CdS/Si$_{0.4375}$Ge$_{0.46875}$Sn$_{0.09375}$ heterojunction, (110) orientation, at the in-plane lattice constant of MgS$_{0.9375}$Se$_{0.0625}$; ML-HSE06 + SOC (remark: this method failed a lab check); barrier height for holes going from CdS to Si$_{0.4375}$Ge$_{0.46875}$Sn$_{0.09375}$ -1.68 eV
amorphous Si$_{0.93}$P$_{0.07}$O$_{1.13}$N$_{0.61}$; ML-r²SCAN with HSE06's shift (remark: a learned potential made the glass; this method failed a lab check); predicted optical band gap (Tauc) 5.40 eV
Ga$_{3}$Ca$_{2}$Sr$_{2}$ in C2/m, No. 12; ML-DFT-r2SCAN; predicted band gap E$_{g}$ 0.00 eV
Ag$_{3}$In$_{4}$Zn$_{4}$La$_{3}$Sr$_{3}$Te$_{19}$ in I$\bar{4}$, No. 82; ML-r²SCAN+rVV10; lattice contribution to the thermal conductivity at 300 K (directional average, single isotope per element, r2SCAN + BTE) 0.37 W m⁻¹ K⁻¹
Ir$_{4}$Tm$_{5}$Ge$_{10}$ in P4/mbm, No. 127; ML-DFT-r2SCAN (remark: 4f levels left out); predicted band gap E$_{g}$ 0.00 eV
Ba$_{2}$PGa$_{2}$O$_{6}$ in C2/m, No. 12; ML-DFT-HSE06; high-frequency dielectric constant 3.76
Sr3CrN4 in Pmn21, (100) surface; ML-DFT-r2SCAN; ionization energy 2.36 eV
F-43m CdS(111)A on F-43m InAs(110); ML-r²SCAN+rVV10 (remark: this method failed a lab check); work of separation W$_{sep}$ 0.82 J/m^2
LiSb$_{3}$O$_{8}$(010) surface in C2/c, No. 15, from the bulk band edges; ML-DFT-r2SCAN; ionization energy 8.50 eV
monolayer PdSe2 on Ni(111); ML-r²SCAN+rVV10; unrelaxed W$_{sep}$ 2.60 J/m^2
ScCo on Ge(111); ML-DFT-r2SCAN; interface energy -0.10 J/m^2
crystalline HfZr/Al$_{2}$O$_{3}$ interface, with 4.5 O/nm² at the interface; ML-DFT-r2SCAN (remark: a learned potential made the glass); rigid work of separation 2.83 J/m^2
YCsFr$_{2}$F$_{6}$ in P3$_{1}$, No. 144; ML-DFT-r2SCAN; m$_{h}$ 13.7 m₀
amorphous Se$_{59}$As$_{28}$Ga$_{13}$; ML-DFT-HSE06 (remark: a learned potential made the glass); predicted E$_{g}$ excluding tail states 2.10 eV
UPt2Si in Pnma, U and Pt on each other's sites, charge: 0; ML-DFT-r2SCAN; swap energy ΔE$_{swap}$ for two nearby atoms 3.13 eV
I-42d CuAlTe2(110) on Pnnm FeSe2(010), fit 3; ML-r²SCAN+rVV10 with HSE06 band edges; barrier height for holes going from CuAlTe$_{2}$ to FeSe$_{2}$ 0.08 eV
InGa$_{2}$Mg$_{8}$ in Imm2, No. 44; ML-DFT-r2SCAN; free-carrier plasma frequency 5.22 eV
Ta2V4Te8SeS3 in P4/mmm; ML-r²SCAN+rVV10; free-carrier plasma frequency 1.38 eV
AlZnCuS$_{3}$ in Cm, No. 8; ML-DD-r²SCANH with spin-orbit coupling; predicted band gap E$_{g}$ 2.97 eV
CrHgNd$_{3}$S$_{7}$(11$\bar{2}$0) surface in P6$_{3}$, No. 173, from the bulk band edges; ML-DFT-HSE06 (remark: 4f levels left out); ionization energy 4.68 eV
ZnS(001)–Sm interface; ML-DFT-r2SCAN; interface energy -3.97 J/m^2
Bi$_{2}$Se$_{2}$S in R$\bar{3}$m, No. 166, migration of the Bi vacancy, ion charge: 3, path: the easiest; ML-r²SCAN+rVV10 on a learned potential's paths; migration barrier 1.30 eV
GaAs/Hg$_{x}$Zn$_{1-x}$S (x = 0.3125) heterojunction, (001) orientation, at the in-plane lattice constant of InP; ML-HSE06 + SOC (remark: this method failed a lab check); barrier height for electrons going from GaAs to Hg$_{0.3125}$Zn$_{0.6875}$S -0.12 eV
CaNa$_{4}$Ge$_{2}$(0001) surface in R$\bar{3}$m, No. 166; ML-r²SCAN+rVV10; specific surface energy 0.32 J/m^2